Values estimated by a neural network for materials that may not exist (not simulated directly)

When KTlSn2S3 (space group C2) is calculated with ML-r2SCAN+rVV10, the modulus of rigidity is 10 GPa.

We ran ML-DFT (r2SCAN) on BaNb<sub>2</sub>Pd(0001) (space group #147) and found that its work function Φ is 2.3 eV.

When O<sub>5</sub>H<sub>5</sub>NS (space group #14) is calculated with ML-r2SCAN+rVV10, the hole eff. mass is 23 m₀.

When the ZrSe<sub>2</sub> monolayer/Au(110) interface is calculated with ML-r2SCAN+rVV10, the energy per unit area to separate the interface into unrelaxed slabs is 0.8 J m-2.

When Rb<sub>12</sub>As<sub>2</sub>AuCl<sub>5</sub> (space group #6) is calculated with ML-hybrid DFT (HSE06), the predicted band gap is 1.1 eV.

When the Sb(0001)/rhombohedral trifluoride-type AlF<sub>3</sub>(10−10) interface is calculated with ML-r2SCAN+rVV10 with HSE06 band edges, the n-type SBH is 2.2 eV.

We ran ML-DFT (r2SCAN) on TiIn<sub>2</sub>SiO<sub>7</sub> (space group #72) (at 300 K) and found that its κ<sub>lat</sub> without phonon-isotope scattering is 3.2 W/(m·K).

When Si<sub>3</sub>AlC<sub>4</sub>(110) (space group #221) is calculated with an ML model of the study of adsorption in HSE06 (starting from r2SCAN's structures), the HSE06-calculated sulfur adsorption energy ΔE_S is -1.5 eV.

We ran ML-r2SCAN with HSE06's shift on amorphous Hf69Zr15Ta9Al7 oxide (remark: a learned potential made the glass; this method failed a lab check) and found that its predicted Tauc optical gap is 5.1 eV.

When a β-Ga<sub>2</sub>O<sub>3</sub>/β-AlIn<sub>0.25</sub>Ga<sub>0.75</sub>O<sub>3</sub> heterostructure, coherently strained to (010)-oriented β-Al<sub>0.25</sub>In<sub>0.25</sub>Ga<sub>1.5</sub>O<sub>3</sub> is calculated with an ML model of a dielectric-dependent hybrid + SOC (remark: this method failed a lab check), the VBO (β-Ga<sub>2</sub>O<sub>3</sub> relative to β-AlIn<sub>0.25</sub>Ga<sub>0.75</sub>O<sub>3</sub>) is 0.1 eV.

When the CuAu(101)/rhombohedral perovskite-type LaAlO<sub>3</sub>(10−14) interface is calculated with ML-r2SCAN+rVV10 with HSE06 band edges, the n-type SBH is 1.8 eV.

We ran ML-r2SCAN+rVV10 on Ga<sub>2</sub>Hg<sub>2</sub>BiSb<sub>2</sub>Te<sub>3</sub> (space group #82) and found that its modulus of rigidity is 13 GPa.